ML-r2SCAN and HSE06 predicts that Au2 F3 (C2/c) has a low-frequency dielectric constant of 7.6.

ML-r2SCAN and r2SCAN+rVV10 predicts that Ba1 Mg4 Sr1 Te6 (C2) has a low-frequency dielectric constant of 11.0.

ML-r2SCAN and r2SCAN+rVV10 predicts that Ca3 S7 Sn2 (Pbam) has a low-frequency dielectric constant of 15.3.

ML-r2SCANh gives Ba1 Ca2 N2 (P-3m1) a low-frequency dielectric constant of 29.5.

ML-r2SCAN meta-GGA predicts that Ru1 S1 Se1 (P2₁3) has a low-frequency dielectric constant of 18.8.

ML-r2SCAN+U, with HSE06's ε∞ gives C₃H₉AlCl₂OSi (P2₁/c) a low-frequency dielectric constant of 3.66.

ML-HSEsol gives Mg1 P2 (Pna2₁) a low-frequency dielectric constant of 8.1.

ML-HSEsol gives Ca1 Cs1 In1 S3 (C2/c) a low-frequency dielectric constant of 9.8.

ML-PBEsol+U gives Ca6 O8 Po1 (Fm-3m) a low-frequency dielectric constant of 15.3.

ML-r2SCAN and r2SCAN+rVV10 predicts that Br3 Ca1 Li9 O4 (C2) has a low-frequency dielectric constant of 8.8.

ML-r2SCAN meta-GGA gives Cd1 O8 P2 Ti1 (C2/c) a low-frequency dielectric constant of 13.3.

ML-r2SCAN meta-GGA gives Co1 Si1 Ta1 (F-43m) a low-frequency dielectric constant of 27.9.

ML-r2SCAN meta-GGA predicts that K1 O1 Pa1 S2 (I4mm) has a low-frequency dielectric constant of 17.1.

ML-r2SCAN+U and HSE06 gives Au1 F6 Zn1 (C2/m) a low-frequency dielectric constant of 6.6.

ML-r2SCAN+rVV10 gives Al1 K1 Te2 (I4/mcm) a low-frequency dielectric constant of 8.9.

ML-r2SCAN meta-GGA gives Ba1 F8 Ga2 (P-62m) a low-frequency dielectric constant of 8.0.

ML-r2SCAN meta-GGA gives Be30 Mg1 S34 V2 Zn1 (R3m) a low-frequency dielectric constant of 7.6.

ML-r2SCAN and r2SCAN+rVV10 gives As4 Be1 Sn2 Zn1 (I-4) a low-frequency dielectric constant of 14.2.

ML-r2SCAN meta-GGA gives Li8 Nb2 O11 (Pm) a low-frequency dielectric constant of 12.9.

ML-r2SCAN+U and HSE06 predicts that Pr2NiO4 (P42/ncm) has a low-frequency dielectric constant of 21.4.

ML-r2SCAN0 gives Cd1 Mg1 Te4 Zn2 (I-4) a low-frequency dielectric constant of 9.1.

ML-r2SCAN+U, with HSE06's ε∞ gives Ba1 Ni1 Np1 O6 (Cc) a low-frequency dielectric constant of 14.4.

ML-r2SCAN+U and HSE06 predicts that cubic Rb₂KFeF₆ has a low-frequency dielectric constant of 7.6.

ML-r2SCAN meta-GGA gives B2 O5 Sr2 (P-1) a low-frequency dielectric constant of 7.3.

ML-r2SCAN+U+rVV10 and HSE06 predicts that Br3 Re1 (P-1) has a low-frequency dielectric constant of 5.98.

ML-r2SCAN meta-GGA predicts that O3 Sb1 Sc1 (R3c) has a low-frequency dielectric constant of 16.4.

ML-r2SCANh gives Ga1 O6 Sr3 Y1 (P2₁) a low-frequency dielectric constant of 14.8.

ML-r2SCANh predicts that Ca2Zn2TeSe3 (C2) has a low-frequency dielectric constant of 8.2.

ML-r2SCAN meta-GGA predicts that C4 Mo1 N10 Sc3 (R3) has a low-frequency dielectric constant of 15.5.

ML-r2SCANh gives Eu2 O4 Sr1 (Pnma) a low-frequency dielectric constant of 20.5.

ML-r2SCAN meta-GGA gives F4 Sn1 Zn1 (Pnma) a low-frequency dielectric constant of 24.2.

ML-r2SCAN and r2SCAN+rVV10 gives Al1 In1 Te3 (Fmmm) a low-frequency dielectric constant of 11.8.